Estimated by a model fitted to DFT

ML-r²SCAN+rVV10 run on Hf2Ge(101) [I4/mcm]/BaPd(111) [Cmcm] finished: work of separation per unit area = 1.8 J m-2
ML-r²SCAN+rVV10 run on Cu(111) [Fm-3m]/SiC(100) [F-43m] (remark: this method failed a lab check: work of separation) finished: work of separation per unit area = 4.3 J m-2
ML-r²SCAN+rVV10 run on PaN(100) [Fm-3m]/CdAs2O6(10-12) [P-31m] (remark: this method failed a lab check: work of separation) finished: work of separation per unit area = 4 J m-2
ML-r²SCAN+rVV10 run on TiPtGe(110) [F-43m]/Sc4C3(110) [I-43d] finished: work of separation per unit area = 2.9 J m-2
ML-r²SCAN+rVV10 run on F-43m NiMnSb(110) on F-43m BeS(110) (remark: this method failed a lab check: work of separation) finished: work of separation per unit area = 0.7 J m-2
ML-r²SCAN+rVV10 run on V2C(110) [Pbcn]/ZrO2(100) [Pca21] (remark: this method failed a lab check: work of separation) finished: work of separation per unit area = 2.8 J m-2
ML-r²SCAN+rVV10 run on P6222 NbGe2(0001) on Fd-3m Si(111) (remark: this method failed a lab check: work of separation) finished: work of separation per unit area = 2.7 J m-2
ML-r²SCAN+rVV10 run on Pnnm PtGe2(010) on P63/mmc Cd(10-11) finished: work of separation per unit area = 1.6 J m-2
ML-r²SCAN+rVV10 run on Cd(0001) on ZnF2(100) (rutile structure) (remark: this method has passed no lab check, and failed one on pairs that react) finished: interface separation energy = 0.4 J m-2
ML-r²SCAN+rVV10 run on Ag(100) [Fm-3m]/BaZrO3(110) [Pm-3m] (remark: this method failed a lab check: work of separation) finished: work of separation per unit area = 0.8 J m-2
ML-r²SCAN+rVV10 run on Tc(0001) [P63/mmc]/Hf3Te2(001) [I4/mmm] finished: work of separation per unit area = 1.4 J m-2
ML-r²SCAN+rVV10 run on ZrTe(10-10) [P-6m2]/Nb3Au(100) [Pm-3n] finished: work of separation per unit area = 1.7 J m-2